Estimates for ideal, clean interfaces

NbC(100) (Fm-3m) on BaMoO3(100) (Pm-3m)
functional: surrogate r2SCAN+rVV10
ideal work of separation (W_sep): 1.63 J m-2

NbSb2(10-1) (C2/m) on LaGa2(0001) (P6/mmm)
functional: surrogate r2SCAN+rVV10
ideal work of separation (W_sep): 2.2 J m-2

R-3m Sr3P2O8(01-12) on R-3c GaF3(01-12)
functional: surrogate r2SCAN+rVV10
ideal work of separation (W_sep): 1.23 J m-2

SrBi2Ta2O9(100) (Cmc21) on CeO2(110) (Fm-3m)
functional: surrogate r2SCAN+rVV10
ideal work of separation (W_sep): 1.38 J m-2

Ir(111) (Fm-3m) on WSi2(101) (I4/mmm)
functional: surrogate r2SCAN+rVV10
ideal work of separation (W_sep): 4.83 J m-2

Cr5B3(001) (I4/mcm) on SiS2(010) (Ibam)
functional: surrogate r2SCAN+rVV10
remark: this method failed a lab check: work of separation
ideal work of separation (W_sep): 3.14 J m-2

P-3m1 ZrTe2(0001) on Fm-3m SrTe(100)
functional: surrogate r2SCAN+rVV10
remark: this method failed a lab check: work of separation
ideal work of separation (W_sep): 0.34 J m-2

Cd(0001) on CaWO4(001) (scheelite structure)
functional: surrogate r2SCAN+rVV10
remark: this method failed a lab check: a work of adhesion's change between two substrates
separation work: 0.36 J m-2